ML estimates for possibly hypothetical materials (not first-principles results).

- cubic ZnSe (110)/cubic Xe (100) interface: ML-r²SCAN+rVV10 with HSE06 band edges CBO (ZnSe relative to Xe) -2.72 eV
- BaCaP3 (Cmmm): ML-r²SCAN+rVV10 resistivity–mean free path product along the worst axis 136 ×10⁻¹⁶ Ω m²